Surrogate-model predictions

* β-silicon nitride (P6_3/m, No. 176), Ti_i migration, q=+3: ML-predicted DFT-r2SCAN migration barrier 0.75 eV
* monoclinic ZrO2 (P21/c), Si on Zr's site next to Zn on Zr's site: surrogate DFT-HSE06 complex binding energy (Si_Zr[0] + Zn_Zr[0] ⇌ (Si_Zr-Zn_Zr)[0], energy cost of separating the pair) 1.01 eV